N$_{10}$H$_{12}$O$_3$ in P$\bar{1}$, #2 | ML-HSE06 hybrid DFT | predicted band gap: 4.72 eV
Y$_{10}$ZnC$_9$O$_6$ in Immm, #71 | ML-r2SCAN meta-GGA | plasma frequency ω$_p$: 2.64 eV
V (110)/Co-terminated CoSi (111) (FeSi type) | ML-r2SCAN+rVV10 (remark: this method failed a lab check) | separation work: 4.77 J m⁻²
amorphous Si91Y9 oxide | an ML model of a learned potential | density: 2.41 g/cm³
Cu8Au in F-43m, (110) surface | ML-r2SCAN meta-GGA | r2SCAN-calculated fluorine adsorption energy ΔE_F: -0.67 eV
Eu on 4H-SiC(0001) | ML-r2SCAN meta-GGA | specific interfacial energy: 1.04 J m⁻²
a-Si$_{23.1}$P$_{6.1}$Zn$_{4.7}$O$_{66.1}$ | ML-r2SCAN meta-GGA (remark: a learned potential made the glass) | static dielectric constant ε$_0$: 4.58
a-Al0.59Hf0.35Si0.06O1.705 | ML-r2SCAN meta-GGA (remark: a learned potential made the glass) | static dielectric constant ε$_0$: 11.8
Ba$_2$Tm$_6$SnGe$_6$O$_{24}$ in P2$_1$2$_1$2, #18 | ML-r2SCAN meta-GGA | G: 54 GPa
film of a-Al$_{0.5}$Ga$_{0.5}$O$_{1.09}$N$_{0.27}$ on InP | ML-r2SCAN with hybrid band edges (remark: a learned potential made the glass; this method failed a lab check) | electron barrier height: 1.38 eV
monoclinic Ni$_3$Sn$_4$ (20$\bar{1}$)/monoclinic As$_2$Te$_3$ (001) junction | ML-r2SCAN+rVV10 (remark: this method failed a lab check) | ideal work of separation (W$_{sep}$): 1.10 J m⁻²
β-AlGaO$_3$/β-AlIn$_x$Ga$_{1-x}$O$_3$ (x = 0.5) heterostructure, coherently strained to (001)-oriented β-Ga$_2$O$_3$ | an ML model of a dielectric-dependent hybrid + spin-orbit coupling (remark: this method failed a lab check) | ΔE$_c$ (second layer relative to the first layer): -0.75 eV
CsRbCaZrBeF$_{10}$(100) slab in P$\bar{1}$, #2 | ML-r2SCAN meta-GGA | surface energy: 0.26 J m⁻²
Ti4V4TeSO19 in C2 | ML-r2SCAN+U | effective mass (holes): 7.4 m0
Zr$_2$Cu/BeTe (110) interface | ML-r2SCAN meta-GGA | specific interfacial energy: -0.02 J m⁻²
fcc Cu (100)/cubic ZrO$_2$ (110) junction | ML-r2SCAN+rVV10 (remark: this method failed a lab check) | ideal work of separation (W$_{sep}$): 1.34 J m⁻²